MgRu2Te5 (P21/c, no. 14), 300 K by ML-r2SCAN+rVV10 → frequency ω at which the normalized cumulative κL reaches 50% 48.1 cm-1
Ba3SrB2Pd4C6O24 (P222, no. 16), 300 K by ML-r2SCAN → frequency ω at which the normalized cumulative κL reaches 50% 39.8 cm-1
NaGd14Mg8Ge7BO45 (Cc, no. 9), 300 K by ML-r2SCAN → frequency ω at which the normalized cumulative κL reaches 50% 46.6 cm-1
lanthanum sulfofluoride (LaSF) (P-6m2, no. 187), 300 K by ML-r2SCAN → frequency ω at which the normalized cumulative κL reaches 50% 75.3 cm-1